| compound | theory | remark | n-type Schottky barrier height [eV] |
|---|---|---|---|
| MgAg/cadmium selenide (000-1) stack | ML-r2SCAN with HSE06 band edges | this method failed a lab check | -0.21 |
| VPt2/gallium phosphide (001) stack | ML-r2SCAN with HSE06 band edges | this method failed a lab check | 1.19 |
| copper diselenide/N-terminated diamond(001) stack | ML-r2SCAN with HSE06 band edges | this method failed a lab check | 3.16 |
| erbium monosilicide/H-terminated diamond(111) stack | ML-r2SCAN with HSE06 band edges | this method failed a lab check; 4f levels left out | 3.87 |
| Er5Si3/aluminum arsenide (001) stack | ML-r2SCAN with HSE06 band edges | this method failed a lab check; 4f levels left out | 0.45 |
| rhenium/4H-SiC(000-1) stack | ML-r2SCAN with HSE06 band edges | this method failed a lab check | 1.20 |
| ScPd/zinc oxide (000-1) stack | ML-r2SCAN with HSE06 band edges | this method failed a lab check | -0.04 |
| V2B3/AlGaN2(0001) stack | ML-r2SCAN with HSE06 band edges | this method failed a lab check | 1.98 |
| ErAu/beryllium telluride (110) stack | ML-r2SCAN with HSE06 band edges | this method failed a lab check; 4f levels left out | 1.27 |
| TiRe/β-Ga2O3(100) stack | ML-r2SCAN with HSE06 band edges | this method failed a lab check | 0.09 |
| Sc5Si3/aluminum nitride (0001) stack | ML-r2SCAN with HSE06 band edges | this method failed a lab check | 2.16 |
| Ru2B3/cadmium sulfide (0001) stack | ML-r2SCAN with HSE06 band edges | this method failed a lab check | 0.07 |